Machine-learning estimates, not calculations

According to surrogate r2SCAN+rVV10, Fd-3m LiGa(110) on P42/mnm SnO2(110) (remark: this method failed a lab check: work of separation) has an interfacial work of separation of 1.85 J/m².
At the surrogate r2SCAN+rVV10 level, Pm-3m Cu3Au(100) on Fm-3m YSe(100) shows an interfacial work of separation of 1.74 J/m².
According to surrogate r2SCAN+rVV10, CdGeAs2 (100) grown on MgGeP2 (001) has an interfacial work of separation of 1.64 J/m².
At the surrogate r2SCAN+rVV10 level, P63/mmc K3P(10-10) on R-3m Al4C3(0001) shows an interfacial work of separation of 0.34 J/m².
At the surrogate r2SCAN+rVV10 level, TiB2 (10-11) grown on Cr3Si (100) shows an interfacial work of separation of 4.03 J/m².
According to surrogate r2SCAN+rVV10, LaZn5 (0001) grown on hexagonal MoTe2 (0001) (remark: this method failed a lab check: work of separation) has an interfacial work of separation of 0.71 J/m².
At the surrogate r2SCAN+rVV10 level, Pnma TiSi(110) on Cc Cu2SiS3(010) (remark: this method failed a lab check: work of separation) shows an interfacial work of separation of 1.42 J/m².
At the surrogate r2SCAN+rVV10 level, MnAl (001) grown on PtSi (011) shows an interfacial work of separation of 3.03 J/m².
At the surrogate r2SCAN+rVV10 level, Gd2BiO2 (101) grown on BaTiF6 (01-12) (remark: this method failed a lab check: work of separation) shows an interfacial work of separation of 1.27 J/m².
According to surrogate r2SCAN+rVV10, Sn (110) grown on BaSnO3 (100) (remark: this method failed a lab check: work of separation) has an interfacial work of separation of 1.33 J/m².
At the surrogate r2SCAN+rVV10 level, Na2O (110) grown on Mg2Si (110) shows an interfacial work of separation of 1.14 J/m².
At the surrogate r2SCAN+rVV10 level, ThCl4 (001) grown on Sr3As4 (110) shows an interfacial work of separation of 0.67 J/m².